Estimates, from a fitted model

Columns: ML-estimated highest Γ-point phonon frequency [cm⁻¹]; ML-estimated formation enthalpy [eV/atom]; ML-estimated hardness [GPa]
In0.09Ga0.91Sb is 227 -0.20 3.99
P0.4V0.6SbO4 is 1081 -2.0 4.39
Au2Cr3K3O21Si6 is 1089 -2.5 7.9
GdAl6 is 375 -0.28 3.43
Ag2C2Pd is 1255 0.44 3.12
K2PdI4 is 209 -1.1 0.64
Ge7Ho7LiMg3 is 292 -0.80 5.1
Cs2HfI9Rb3 is 158 -1.5 0.52
Y2Hf4O11 is 789 -3.9 10.6
Ru0.51Co0.49O2 is 747 -1.1 11.8
CsAuIn2 is 151 -0.31 1.39
CaSb2O4 (P42/mbc) is 694 -2.1 2.91
F6K2LiY is 499 -3.7 1.53
O4Sc2Zn is 663 -3.3 10.0
K2NaIn0.96Ce0.04F6 is 526 -3.0 1.64
Bi2CrO6 is 900 -1.5 3.14
Cs2Ni2O3 is 743 -1.3 3.14
tetragonal AsCu4OSb (I4mm, #107) is 423 -0.30 2.77
Br4O2Ru6 is 622 -0.32 3.67
K6OS6Si2 is 747 -1.6 1.10
AsCORb is 1960 -0.76 1.96
Cs0.8Te0.2I is 120 -1.4 0.485
Li2MgO8W2 is 905 -2.5 5.9
EuF11Sc3 is 584 -4.3 4.08